| Compound | Space group | Functional | Cell volume per atom [Å³ per atom] |
|---|---|---|---|
| HgAl$_{6}$ | P6/mmm | ML-r²SCAN+rVV10 | 18 |
| CuMg$_{2}$ | C2/m | ML-r2SCAN meta-GGA | 17 |
| Li5AlHF7 | P213 | ML-r²SCAN+rVV10 | 9.3 |
| As2Ti49O25 | P3m1 | ML-r2SCAN meta-GGA | 12 |
| Ca$_{3}$Ge$_{9}$B$_{36}$C | R3m | ML-r2SCAN meta-GGA | 11 |
| Y6Mn9Cu13Au8 | P4/mmm | ML-r2SCAN meta-GGA | 17 |
| ordered CdAs$_{0.5}$P$_{0.5}$ | P2$_{1}$2$_{1}$2$_{1}$ | ML-r2SCAN meta-GGA | 23 |
| Sc$_{4}$Fe$_{9}$SnRh$_{5}$S | Pmm2 | ML-r2SCAN meta-GGA | 15 |
| Pt$_{4}$S$_{7}$ | P2/m | ML-r2SCAN meta-GGA | 19 |
| BiCuSe$_{2}$ | P3m1 | ML-r2SCAN meta-GGA | 25 |
| RbUTlPb2S6 | P1 | ML-r²SCAN+rVV10 | 28 |
| Hf2Li4ZnAl | P-3m1 | ML-r2SCAN meta-GGA | 16 |
| Au$_{5}$IrIn$_{6}$ | P2/m | ML-r2SCAN meta-GGA | 21 |
| Sr$_{7}$Sc$_{4}$Ti$_{8}$Sb$_{14}$O$_{4}$ | R3m | ML-r2SCAN meta-GGA | 25 |
| Ca$_{4}$Cr$_{2}$NiTe$_{8}$O$_{4}$ | P$\bar{1}$ | ML-r2SCAN meta-GGA | 23 |
| RhIn$_{31}$Sb$_{32}$ | C2 | ML-r²SCAN+rVV10 | 34 |